Properties predicted by machine learning for materials that may not exist (not simulated directly):

ML-r²SCAN+rVV10 and HSE06 run on C₆H₈NiO₄S₂ in P2₁2₁2, #18 finished: static dielectric constant κ = 4.09
ML-r²SCAN+rVV10 with HSE06 band edges run on cubic NdPt₂(110) deposited on trigonal Se(101̄0) (remark: this method failed a lab check; 4f levels left out) finished: Schottky barrier to the conduction band = 0.98 eV
ML-r²SCAN+rVV10 run on Ag(111)/LaPO₄(010) interface (remark: this method failed a lab check) finished: ideal work of separation (W_sep) = 0.49 J/m^2
ML-r²SCAN+rVV10 run on P6322 CaTa4O11(10-12) on P-4m2 HgCdTe2(001) [zincblende (100)] (remark: this method failed a lab check) finished: separation work = 0.50 J/m^2
ML-DFT (r2SCAN) run on ScSi3 in Pmma finished: ρ(300 K) = 20.1 micro-ohm cm
ML-DFT (r2SCAN) run on In₂RhMg₄ in R3̄m, #166 finished: predicted band gap = 0.00 eV
ML-r²SCAN+rVV10 run on a-Sn₂₃.₂Ga₈.₃Zn₄.₇O₆₃.₇ (remark: a learned potential made the glass) finished: density (d) = 6.27 g/cm3
ML-DFT (r2SCAN) run on (101)-oriented FeLiP surface in P4/nmm, #129 finished: γ_surf = 0.93 J/m^2
ML-DFT (r2SCAN) run on O₃Zn in contact with amorphous HfO₂ (remark: a learned potential made the glass; this method failed a lab check) finished: WF_eff = 4.31 eV
ML-r²SCAN+rVV10 run on film of monoclinic Y₂SiO₅(101̄) on orthorhombic Ag₃PSe₄(010) (remark: this method failed a lab check) finished: separation work = 0.54 J/m^2
ML-r²SCAN and r²SCAN+rVV10 run on CdAg₂SiS₃Se in Cm, #8 finished: static dielectric constant κ = 9.1
ML-DFT (r2SCAN) run on TaFe3 in P63/mmc, neutral Fe vacancy, Fe-rich finished: E_f = 2.11 eV
ML-r²SCAN+rVV10 run on Ga₃Y₂SrSe₆ in C2/m, #12 finished: E_f = -1.39 eV atom⁻¹
ML-DFT (r2SCAN) run on a-Nb₁₉.₇La₁₀.₅Ti₁.₆O₆₈.₂ (remark: a learned potential made the glass) finished: low-frequency dielectric constant = 22.9
ML-r²SCAN+U run on Zn3RuO5 in Pmma finished: high-frequency dielectric constant ε_∞ = 5.91
ML-r²SCAN+rVV10 run on amorphous Si61Cr36La3 oxynitride with 38% N (remark: a learned potential made the glass) finished: Young's modulus E = 124 GPa